Estimates, from a fitted model

# ML-estimated maximum zone-centre phonon frequency [meV]; ML-estimated rigidity [GPa]; ML-estimated Young's modulus E [GPa]; ML-estimated CTE [10⁻⁶/K]; ML-estimated Debye temperature [K]
chromium selenide bromide is 36.4 16.7 41.1 18.2 213
BaSmFe2O6 is 77.2 80 199 11.3 442
In1.72Ga0.28O3 is 82.3 68 182 8.5 437
Sm2MnO4 is 74.2 60 150 9.3 394
Sr3ZrTi2O9 is 96.8 101 251 9.7 519
CoAsOs is 37.9 84 220 10.0 301
Cs0.7Rb1.3 is 16.1 0.82 2.07 62.1 48.7
Ce2Ir2O7 is 79.9 70 187 7.5 383
Ca2.958Mn0.003Fe0.099Al1.94Ge0.2Ti2.8O12 is 105 94 238 8.2 693
Cs3NbF8 is 70.9 9.3 24.0 29.7 177
Fm-3m K0.1Cs0.9Cl is 16.8 7.5 19.3 43.2 149
Er10In3Ge4Sb5 is 26.5 38.8 97 11.9 231
Rb2Ag3IBr4 is 21.3 6.9 18.4 34.0 118
Sc0.43Al0.57N is 97.9 99 254 5.3 750
PrSbO4 is 91.4 62 159 7.9 421
NaAg3(IrO3)2 is 82.8 30.1 82 9.4 245